Surrogate-model predictions

## polar orthorhombic HfO2, extra Li atom between lattice sites immediately neighbouring Nb at a site normally held by Hf
estimated HSE06 results
remark: shallow levels aren't counted
+2/+1 level relative to the VBM: 3.64 eV